formula & symmetry & functional & E_form [eV/atom] \\
\hline
In1 Rh5 Y6 & No. 71 & ML-DFT-r2SCAN & -0.79 \\
Ti2MnGe6 & P-62m & ML-DFT-r2SCAN & -0.16 \\
ordered Hg0.5Cd0.5I2 & No. 82 & ML-DFT-r2SCAN & -0.53 \\
Co6 Mg5 N6 Ta1 & No. 2 & ML-DFT-r2SCAN & -0.48 \\